formula  space group  system  functional  remark  result
HfCuSiP  P4/nmm, #129  -  ML-r2SCAN  -  plasma frequency 3.5 eV
PdGe/ZnS(110) metal-semiconductor junction  -  -  ML-r2SCAN  -  interface energy 1.2 J/m²
thallium tetrathiophosphate (Tl3PS4)  P63, #173  -  ML-r2SCAN  -  shear modulus 6 GPa
Na3Ce3InS8  R-3m, #166  -  ML-r2SCAN+rVV10  -  formation energy -1.8 eV/atom
a-SiO2/a-HfO2 heterostructure with a ternary oxide interlayer of 50 cation% Ag and 50 cation% Li  -  -  ML-r2SCAN  a learned potential made the glass; this method failed a lab check; the HfO2 is largely crystalline  threshold shift -1.02 V
SbTi on top of a-HfO2  -  -  ML-r2SCAN  a learned potential made the glass; this method failed a lab check  effective work function 3.8 eV
ThS3 in bilayer form  -  -  ML-r2SCAN+rVV10  this method failed a lab check  work of separation 0.28 J/m²
Ca3(AlO3)2  Pnnm, #58  -  ML-r2SCAN  -  bulk modulus 117 GPa
TlAgCd2S4  Pmn21, #31  -  ML-r2SCAN+rVV10  without LO-TO splitting  highest zone-center phonon frequency 309 cm-1
CaMoO4(112) [I41/a]/Si(110) [Fd-3m] junction, lattice match 3  -  -  ML-r2SCAN+rVV10  this method failed a lab check  work of separation 1.3 J/m²
sodium aurate (NaAuO2)  I41/amd, #141  -  ML-PBE0  -  electronic permittivity 4.0
bismuth thiobromide (BiSBr)  R-3m, #166  (10-11) face  ML-r2SCAN+rVV10  -  ionization energy 6.5 eV